Approximate values from a learned model for possibly hypothetical materials (not calculations):

formula; space group; functional; incompressibility [GPa]
PrOsSn; P-62m; ML-r²SCAN; 117
La9Y3HfMn4Sn37; Immm; ML-r²SCAN; 61
VAlMn3Ti2N5; No. 187; ML-GGA-PBEsol; 266
Hf5B6; No. 65; ML-r²SCAN; 216
IrAgGa17La5; No. 12; ML-r²SCAN; 77
Zr4C3Te; No. 194; ML-r²SCAN; 179
Sn2Al3ZnY3; No. 189; ML-r²SCAN; 75
BiSn3HgP; No. 11; ML-r²SCAN+rVV10; 37.1
BaCaZn6As7Pd6; No. 16; ML-r²SCAN+rVV10; 98
Pt3NaSi2; No. 164; ML-r²SCAN; 107
Ta3Ni3Pd7; Pmma; ML-r²SCAN; 227
Sc5Te7; No. 12; ML-r²SCAN+rVV10; 50.8